Machine-learning estimates, not calculations

rock-salt TbAs(100)/orthorhombic CrB(010) stack by ML-estimated r2SCAN+rVV10 => interfacial work of separation 3.07 J m-2
F-43m BN(110) on Fm-3m CaO(100) by ML-estimated r2SCAN+rVV10 => interfacial work of separation 0.58 J m-2
cubic SrMg(110)/fcc Co(100) stack by ML-estimated r2SCAN+rVV10 => interfacial work of separation 2.32 J m-2
tetragonal CuAu(101)/zircon-type ZrSiO4(110) stack by ML-estimated r2SCAN+rVV10 (remark: this method failed a lab check: work of separation) => interfacial work of separation 0.93 J m-2
orthorhombic Ti9Se2(010)/cubic V3Si(100) stack by ML-estimated r2SCAN+rVV10 => interfacial work of separation 3.18 J m-2
Pnma PtGe(001) on P21/c MoO2(10-1) by ML-estimated r2SCAN+rVV10 => interfacial work of separation 0.93 J m-2
orthorhombic Ru2Si(001)/orthorhombic AlInN2(010) [wurtzite (10-10)] stack by ML-estimated r2SCAN+rVV10 (remark: this method failed a lab check: work of separation) => interfacial work of separation 2.52 J m-2
Zr(0001) on ReB2(10−10) (rhenium diboride structure) by ML-estimated r2SCAN+rVV10 (remark: this method has passed no lab check, and failed one on pairs that react) => interfacial work of separation 5.5 J m-2
Cmcm BaPd(010) on Fm-3m Mg2Si(110) by ML-estimated r2SCAN+rVV10 (remark: this method failed a lab check: work of separation) => interfacial work of separation 0.97 J m-2
tetragonal K2PdCl4(201)/cubic BaZrO3(110) stack by ML-estimated r2SCAN+rVV10 => interfacial work of separation 0.45 J m-2
orthorhombic Ag3Sn(001)/rhombohedral LiPb(11-20) stack by ML-estimated r2SCAN+rVV10 => interfacial work of separation 1.08 J m-2
Re(0001)/orthorhombic perovskite-structured CaTiO3(100) interface by ML-estimated r2SCAN+rVV10 (remark: this method failed a lab check: a work of adhesion's change between two substrates) => interfacial work of separation 1.49 J m-2
hexagonal BeO(10-10)/tetragonal Ba3TiS5(001) stack by ML-estimated r2SCAN+rVV10 => interfacial work of separation 0.56 J m-2
cubic RuAl(100)/cubic SrZrO3(100) stack by ML-estimated r2SCAN+rVV10 (remark: this method failed a lab check: work of separation) => interfacial work of separation 2.92 J m-2
tetragonal Zr3Si(100)/CsCl-type TmTl(100) stack by ML-estimated r2SCAN+rVV10 => interfacial work of separation 3.02 J m-2
defect chalcopyrite ZnAl2Se4(100)/tetragonal CaHCl(001) stack by ML-estimated r2SCAN+rVV10 => interfacial work of separation 0.21 J m-2
Cu3Au(111) on RuO2(101) (rutile structure) by ML-estimated r2SCAN+rVV10 (remark: this method has passed no lab check, and failed one on pairs that react) => interfacial work of separation 1.88 J m-2
monoclinic Ni3Sn4(100)/orthorhombic SrCO3(101) stack by ML-estimated r2SCAN+rVV10 (remark: this method failed a lab check: work of separation) => interfacial work of separation 0.73 J m-2
hexagonal NbN(10-12)/tetragonal MoSi2(110) stack by ML-estimated r2SCAN+rVV10 => interfacial work of separation 3.69 J m-2
cubic SrS(100)/cubic RuSi(100) stack by ML-estimated r2SCAN+rVV10 => interfacial work of separation 1.01 J m-2
fcc Pd(110)/CsCl-type TmTl(110) stack by ML-estimated r2SCAN+rVV10 => interfacial work of separation 3.92 J m-2
Ga(010)/ZrO2(101) (tetragonal zirconia type) interface by ML-estimated r2SCAN+rVV10 (remark: this method failed a lab check: a work of adhesion's change between two substrates) => interfacial work of separation 0.63 J m-2
Fm-3m Rh2P(100) on Fm-3m MgO(100) by ML-estimated r2SCAN+rVV10 (remark: this method failed a lab check: work of separation) => interfacial work of separation 1.44 J m-2
hexagonal Ti(10-11)/ilmenite-type CaSnO3(01-12) stack by ML-estimated r2SCAN+rVV10 (remark: this method failed a lab check: work of separation) => interfacial work of separation 3.31 J m-2
P21 HfZrO4(001) [ferroelectric hafnia (100)] on Pca21 HfO2(110) by ML-estimated r2SCAN+rVV10 => interfacial work of separation 2.37 J m-2
R-3m LaSb5O12(10-14) on P-4m2 AlGaAs2(100) [zincblende (110)] by ML-estimated r2SCAN+rVV10 => interfacial work of separation 1.63 J m-2
orthorhombic ZrGe2(010)/cubic Cu3TaS4(100) stack by ML-estimated r2SCAN+rVV10 (remark: this method failed a lab check: work of separation) => interfacial work of separation 1.43 J m-2
Pm-3n Mo3Ge(110) on P3121 GeO2(01-11) by ML-estimated r2SCAN+rVV10 (remark: this method failed a lab check: work of separation) => interfacial work of separation 3.08 J m-2
bcc Mo(110)/monoclinic Lu2SiO5(20-1) stack by ML-estimated r2SCAN+rVV10 (remark: this method failed a lab check: work of separation) => interfacial work of separation 1.77 J m-2
tetragonal HfSiS(001)/cubic NaF(100) stack by ML-estimated r2SCAN+rVV10 (remark: this method failed a lab check: work of separation) => interfacial work of separation 0.28 J m-2
Pt3Sn(111)/Si-terminated FeSi-structured CoSi(111) interface by ML-estimated r2SCAN+rVV10 (remark: this method has passed no lab check, and failed one on pairs that react) => interfacial work of separation 3.26 J m-2
cubic SnF3(100)/trigonal MgBe2N2(0001) stack by ML-estimated r2SCAN+rVV10 => interfacial work of separation 0.55 J m-2